Machine-learning estimates, not calculations

Hf-site Y paired with a N interstitial in monoclinic HfO2 (P2_1/c) was studied in ML-HSE06 hybrid DFT, where its binding energy Eb ((Y(Hf)-N(i)) (q = 0) from Y(Hf) (q = -1) + N(i) (q = +1), energy released on pairing) equals 0.56 eV.